Surrogate-model predictions

Within estimated r2SCAN+rVV10, an I4/mcm V5Si3(110)/Fd-3m YNi2(111) junction is found to have an ideal work of separation of 3.58 J m⁻².
a R-3c LaCuO3(10-14)/P63mc GaN(11-20) junction was studied in estimated r2SCAN+rVV10 (remark: this method failed a lab check: work of separation), where its ideal work of separation equals 1.9 J m⁻².